Crystal; Space group; Case; Theory; Remark; Result
Sr3Ca3Ag2Os2O12; P21/c; -; ML-r2SCAN and HSE06; -; low-frequency dielectric constant 17
amorphous Ta22.4Si5.8Y3.8O57.1N10.9; -; -; ML-r2SCAN meta-GGA; a learned potential made the glass; predicted gap with tail states 3.0 eV
BeGaPS; Pmm2, no. 25; -; ML-HSE06+D3; -; formation enthalpy -0.7 eV/atom
GePd; Pnma, no. 62; (121) facet; ML-r2SCAN meta-GGA; -; E_vac − EF 4.7 eV
GeTe; R3m, no. 160; Al_Ge defect; ML-r2SCAN+rVV10 with HSE06 band edges; further charges may be stable; (0/-) charge transition level above the VBM 0.3 eV
Fm-3m CaF2(111) on P3121 Se(10-10); -; -; ML-r2SCAN+rVV10 with HSE06 band edges; -; valence-band edge of CaF2 above that of Se -4.2 eV
Co2Ge; P6_3/mmc, no. 194; -; ML-r2SCAN meta-GGA; -; formation enthalpy 0.1 eV/atom
VIr3; P6_3/mmc, no. 194; v_Ir^{0} defect, in the iridium-rich limit; ML-r2SCAN meta-GGA; -; E_f 2.9 eV
Zn0.3125Cd0.6875Se/Hg0.625Cd0.375S0.875Se0.125 interface grown on InP(001); -; -; ML-HSE06 + SOC; this method failed a lab check; conduction-band edge of Hg0.625Cd0.375S0.875Se0.125 above that of Zn0.3125Cd0.6875Se -0.8 eV
monolayer α-In2Se3 (tetrahedral In down) on Ga(010); -; -; ML-r2SCAN+rVV10 with HSE06 band edges; this method failed a lab check; n-type Schottky barrier 0.3 eV
crystalline Ta3YN4/Al2O3 interface, with 2 interfacial O atoms per nm²; -; -; ML-r2SCAN meta-GGA; a learned potential made the glass; ideal work of separation with unrelaxed surfaces 2.4 J m-2
In(001) [I4/mmm]/CsPbBr3(010) [Pnma]; -; -; ML-r2SCAN+rVV10; this method failed a lab check; separation work 0.4 J m-2
GaNb4N8; R3m; (02-21) surface; ML-r2SCAN meta-GGA; -; E_surf 1.1 J m-2
Nb3Sn(100) [Pm-3n]/Ru(10-10) [P6_3/mmc]; -; -; ML-r2SCAN+rVV10; this method failed a lab check; separation work 5.2 J m-2
amorphous Ga-Si-Mg-Sn-O (cation ratio Ga:Si:Mg:Sn = 37:35:23:5); -; -; ML-r2SCAN+rVV10; a learned potential made the glass; Young's modulus 95 GPa
Rb2SrCr2O8; P6_3/mmc, no. 194; -; ML-r2SCAN meta-GGA; -; hole effective mass 5 mₑ